Properties predicted by machine learning (not calculations):

Formula	Symmetry	Functional	Remark	Predicted band-gap energy [eV]
Ba7Cl2F12	P-6	ML-DFT-HSE06	-	7.7
ordered Hf0.5Zr0.5Bi2	I422	ML-DFT-HSE06	-	0.0
Rb18Li5TiSb12O36	C2/m	ML-DFT-HSE06	-	1.7
AgBF4	P-42c	ML-DFT-HSE06	-	5.1
Ca6Zn2PdRu12	P3m1	ML-DFT-HSE06	-	0.0
SrMg3ThN4	Cm	ML-DFT-HSE06	-	2.8
RbMnSnCl6	P-1	ML-DFT-HSE06	-	1.2
Pd3InAs3	P1	ML-DFT-HSE06	-	0.0
MgInSb	Pnma	ML-DFT-HSE06	-	0.0
Ni5SiO8	C2/m	ML-DFT-HSE06	-	1.3
Sc3CoSn3	C2/m	ML-DFT-HSE06	-	0.0
CuZrVS4	P-42m	ML-DFT-HSE06	-	0.8
TlCu16Ga7B8S32	P-4	ML-DFT-HSE06	-	2.0
Cs3Pb2PaS6	C2/m	ML-DFT-HSE06	-	2.7
FrCsScHBr6	Cc	ML-DFT-HSE06	-	4.2
Ga2HfBr4Cl2	C2/m	ML-DFT-HSE06	-	3.5
KMgPuO3	Cmcm	ML-DFT-HSE06	-	1.9
YCuF4	I41/a	ML-DFT-HSE06	-	3.4
scheelite-type RbOsO4	-	ML-DFT-HSE06	-	1.8
BeCo2Al6O12	P-3m1	ML-DFT-HSE06	-	4.6
Nd3Gd3Fe3Cu3Pd3O22	P1	ML-DFT-HSE06	4f levels left out	1.7
CaZr2O5	P21/c	ML-DFT-HSE06	-	5.3
Li7Y2Sb3S12	P-1	ML-DFT-HSE06	-	2.7
Sr2Mg2Zn10Cd3Hg3Se20	I-42m	ML-DD-RSH-CAM with spin-orbit coupling	-	2.1